Machine-learning estimates for known or invented materials (not calculations).

With ML-r2SCAN, we obtain for amorphous silicon yttrium aluminum oxynitride (Y/(Si+Y+Al) = 0.25, Al/(Si+Y+Al) = 0.15, N/(N+O) = 0.34) (remark: a learned potential made the glass) an ε_s of 9.9. With ML-PBEsol, we obtain for Mn₃O₇Pa₂Th (Pmmm, orthorhombic) an estimated band-gap energy of 0.00 eV. Calculations on C6H6Cl2O2 (P21/c) with ML-r2SCAN+rVV10 yield an estimated band-gap energy of 3.55 eV. Calculations on the Al–Mn antisite pair in Al₄CuMn₃ (Pmmm, orthorhombic) (charge: 0) with ML-r2SCAN yield a formation energy of a pair of neighbouring anti-site defects of 0.39 eV. With ML-r2SCAN+rVV10 with HSE06 band edges, we obtain for Fddd TiSi2(010) on R-3m BaTiF6(11-20) (remark: this method failed a lab check) an electron injection barrier of 0.53 eV. Calculations on the (150) surface of NaHgTaO4 (Cmcm) (from the bulk band edges) with ML-r2SCAN yield an ionization potential (IP) of 6.55 eV. Calculations on the (10-11) surface of Ta5In2Ni6Pd9Pt8 (P-62m) with ML-r2SCAN yield a workfunction of 4.68 eV. With ML-r2SCAN+rVV10, we obtain for B-terminated ReB₂(0001) (rhenium diboride structure) covered by Sb(0001) (remark: this method failed a lab check) a work of separation of 0.50 J/m2. Calculations on the (110) surface of TaTiN2 (Fm-3m) with ML-r2SCAN yield a r²SCAN adsorption energy of F of -2.39 eV. Calculations on the (123̄2) surface of Ga₁₃Ge₄Pt₃Rh₂ (R3m, rhombohedral) with ML-r2SCAN yield a workfunction of 4.47 eV. With ML-r2SCAN and r2SCAN+rVV10, we obtain for AgInP₂Se₆ (P3̄1c, trigonal) an ε_inf of 7.87. Calculations on GeInNbTe₃ (P2₁/m, monoclinic) with ML-HSE06 yield an estimated band-gap energy of 0.00 eV. With ML-r2SCAN+U, we obtain for Cr₂GdLuO₈Sr₂ (Fdd2, orthorhombic) a ΔE_f of -3.15 eV/atom. Calculations on the In₀.₇₅Ga₀.₂₅As₀.₁₈₇₅P₀.₈₁₂₅–MgSe heterointerface, strained to InP (110) with ML-HSE06 with spin–orbit coupling (remark: this method failed a lab check) yield a valence-band edge of the first layer above that of the second layer of 1.56 eV. Calculations on amorphous Al₂O₃-In₂O₃-GeO₂-Ga₂O₃ (25.2 mol% Al₂O₃, 22 mol% In₂O₃ and 10.2 mol% Ga₂O₃, balance GeO₂) with ML-r2SCAN (remark: a learned potential made the glass) yield an ε_s of 10.8. Calculations on a Pmn2₁ AgCu₂PS₄(010)/Pm3̄m NiAl(110) junction with ML-r2SCAN+rVV10 (remark: this method failed a lab check) yield a work of separation of 1.19 J/m2.